The accepted ML-estimated E_g of orthorhombic As0.1P0.9 [Cmce, no. 64] is 0.34 eV.

In SCl2, ML-estimated fundamental band gap is 3.07 electron-volts.

This thesis concerns Rb3Lu3Ag2Bi2S10, which has an ML-estimated band-gap energy of 1.64 eV.

This thesis concerns K2Mg2Re3As9, which has an ML-estimated band gap energy of 1.05 eV.

Subject: Zn0.5Mg0.5Se ML-estimated energy gap
Hi, the value is 3.40 electronvolts.

ML-estimated energy gap of SnSeO at 300 K: 1.57 eV

In contrast, Fe(BrO3)2 has an ML-estimated band gap of 2.88 eV.

IIRC the ML-estimated band gap of RbPb4Al5O12 is around 3.97 eV.

The ML-estimated band gap E_g exhibited by Au2Br8Eu is 1.43 electronvolts.

One useful number: Ba3CoON2 has an ML-estimated band-gap energy of 0.75 eV.

The ML-estimated fundamental band gap of BaTi10Se15 [Pbca] is 0.44 electron volts at ambient temperature.

Zn3Ga2S6 has an ML-estimated band gap that is 3.40 eV.

# room-temperature ML-estimated fundamental gap for Ga2Ag2Sn6Se3S9
value = '1.58 electron-volts'

Meanwhile, the ML-estimated band gap of Rb3Y2Ag11Te6Se4 is 1.57 electron-volts.

DyAuS2    ML-estimated E_g    3.31 electron volts

We take the ML-estimated bandgap of RbPbBr2.61Cl0.39 to be 2.6 eV.